Neural-network predictions for materials that may not exist (not simulated directly):

We ran ML-r²SCAN with hybrid band edges on the Nd₀.₆Hf₀.₄O₁.₇–single-layer MoS₂ interface (remark: a learned potential made the glass; this method failed a lab check; 4f levels left out) and found that its ΔE_c (Nd₀.₆Hf₀.₄O₁.₇ relative to MoS₂) is 3.4 eV. When a Fm3̄m Pb (110)/R3̄m Sb₂Te₃ (0001) Schottky contact is calculated with ML-r²SCAN+rVV10 with HSE06 band edges (remark: this method failed a lab check), the E_c − E_F at the interface is -0.3 eV. When LiSnAs [R3m] (temperature: 300) is calculated with ML-r²SCAN, the mean κ_lat at 300 K with no phonon–isotope scattering (r2SCAN phonon BTE) is 4 W m⁻¹ K⁻¹. When the (112̄0) surface plane of AuTiZn [P3̄m1, trigonal] is calculated with ML-r²SCAN, the γ_surf is 1.5 J m-2.